A fitted model's guesses (not first-principles results).

When IrAg4 [I4/mmm] is calculated with ML-r²SCAN, the largest local moment is 0.6 Bohr magnetons.

We ran ML-r²SCAN on HfMn4Cu35 [I4/m] and found that its maximum spin moment within an atomic sphere is 3.9 Bohr magnetons.

We ran ML-r2SCAN + spin-orbit coupling on C30H25BBr3N6Tl [R3] and found that its spin-orbit-induced spin splitting in the conduction band is 0 meV.

When Li2Pt2RuH8 [Pbam] is calculated with ML-HSE, the reflectance in the transparent region below the gap is 0.24.

We ran ML-r2SCAN+rVV10 on Ca2GeSe3 [Immm] and found that its mean atomic volume is 25 A^3/atom.

We ran ML-r2SCAN + spin-orbit coupling on CuMgTeSe3O10 [P1] and found that its spin-orbit-induced spin splitting in the conduction band is 18 meV.

When KNaHfO3 [Cmcm] is calculated with ML-r²SCAN, the m_e*[001] is 0.5 m0.

When Ba3CaTeO6 [R-3c] is calculated with ML-HSE, the electronic polarisability is 23 Å³ per formula unit.

When ScNpO4 [R-3m] is calculated with ML-r2SCAN shifted to the HSE06 gap, the constringence is 17.

We ran ML-r²SCAN on Mg6AgIn2 [C2/m] and found that its product of resistivity and mean free path is 12 ×10⁻¹⁶ Ω m².

We ran ML-r2SCAN+rVV10 on Fe2Te3 [P4/nbm] and found that its magnetization M is 0.00 μ_B/atom.

When Ba2V3O8 [P43212] is calculated with ML-HSE, the estimated direct band gap is 2.9 eV.